Machine-learning estimates, not calculations

ML-predicted r2SCAN+rVV10 gives Li₂Te(111) [Fm3̄m] covered by SrBi₂Ta₂O₉(100) [Cmc2₁] an interface separation energy of 0.87 J/m^2.

ML-predicted r2SCAN+rVV10 gives NiGe(111) with a Cr(110) overlayer (remark: this method has passed no lab check, and failed one on pairs that react) a work of interfacial separation per unit area of 3.7 J/m^2.

ML-predicted r2SCAN+rVV10 predicts that Pnma IrGe(001) on Fm-3m ZrB12(100) has an interface separation energy of 3.09 J/m^2.

ML-predicted r2SCAN+rVV10 gives Pm-3m Sc3InN(110) on P-4m2 InGaSb2(112) [zincblende (110)] (remark: this method failed a lab check: work of separation) an interface separation energy of 2.02 J/m^2.

ML-predicted r2SCAN+rVV10 gives P4/mmm TaRu(101) on I-42d CuInTe2(110) (remark: this method failed a lab check: work of separation) an interface separation energy of 2.07 J/m^2.

ML-predicted r2SCAN+rVV10 gives Mo(110) [Im3̄m] covered by ZrPtGe(001) [Pnma] an interface separation energy of 4.1 J/m^2.

ML-predicted r2SCAN+rVV10 gives Ti₃Se₄(101̄0) [P6₃/m] covered by CoAl(110) [Pm3̄m] an interface separation energy of 1.67 J/m^2.

ML-predicted r2SCAN+rVV10 gives P42/mnm MoO2(101) on P63/mmc Ta2AlC(0001) an interface separation energy of 3.92 J/m^2.

ML-predicted r2SCAN+rVV10 predicts that ScSi(001) [Cmcm] covered by Sn(110) [I4₁/amd] has an interface separation energy of 1.5 J/m^2.

ML-predicted r2SCAN+rVV10 gives Ga(111) [Cmce] covered by NdS(100) [Fm3̄m] an interface separation energy of 1.28 J/m^2.

ML-predicted r2SCAN+rVV10 gives MgSiAs₂(110) [I4̄2d] covered by Hf₂S(101̄2) [P6₃/mmc] (remark: this method failed a lab check: work of separation) an interface separation energy of 2.59 J/m^2.

ML-predicted r2SCAN+rVV10 predicts that CaZnF₄(101) [I4₁/a] covered by Lu(0001) [P6₃/mmc] (remark: this method failed a lab check: work of separation) has an interface separation energy of 3.23 J/m^2.

ML-predicted r2SCAN+rVV10 gives BeS(100) [F4̄3m] covered by W(100) [Pm3̄n] (remark: this method failed a lab check: work of separation) an interface separation energy of 2.81 J/m^2.

ML-predicted r2SCAN+rVV10 gives In₂Ge₂O₇(110) [C2/m] covered by BaO(100) [Fm3̄m] an interface separation energy of 1.19 J/m^2.

ML-predicted r2SCAN+rVV10 predicts that SrS₂(001) [I4/mcm] covered by ThOS(001) [P4/nmm] has an interface separation energy of 0.51 J/m^2.

ML-predicted r2SCAN+rVV10 gives I4/mmm ZrH2(101) on Cmcm InVO4(011) (remark: this method failed a lab check: work of separation) an interface separation energy of 2.01 J/m^2.

ML-predicted r2SCAN+rVV10 gives PbZrO₃(001) [Pbam] covered by Cu₂CdGeTe₄(001) [I4̄2m] an interface separation energy of 0.78 J/m^2.

ML-predicted r2SCAN+rVV10 gives RbLaO₂(101̄4) [R3̄m] covered by La₂Hf₂O₇(110) [Fd3̄m] an interface separation energy of 1.03 J/m^2.

ML-predicted r2SCAN+rVV10 predicts that MoC(101̄0) [P6̄m2] covered by Sc₂C(0001) [P3̄m1] has an interface separation energy of 4.74 J/m^2.

ML-predicted r2SCAN+rVV10 predicts that CaSnO₃(001) with a Cu(001) overlayer (remark: this method failed a lab check: a work of adhesion's change between two substrates) has a work of interfacial separation per unit area of 1.52 J/m^2.

ML-predicted r2SCAN+rVV10 predicts that Zr₂N₂S(0001) [P6₃/mmc] covered by Mg(101̄1) [P6₃/mmc] (remark: this method failed a lab check: work of separation) has an interface separation energy of 1.34 J/m^2.

ML-predicted r2SCAN+rVV10 gives Pm-3m SmRh(111) on P3121 GaPO4(0001) (remark: this method failed a lab check: work of separation) an interface separation energy of 3.25 J/m^2.

ML-predicted r2SCAN+rVV10 gives RbO(001) [Immm] covered by ZrO₂(110) [Fm3̄m] an interface separation energy of 0.23 J/m^2.

ML-predicted r2SCAN+rVV10 predicts that NaLuS₂(101̄4) [R3̄m] covered by Ta₂Ni(211) [I4/mcm] (remark: this method failed a lab check: work of separation) has an interface separation energy of 1.7 J/m^2.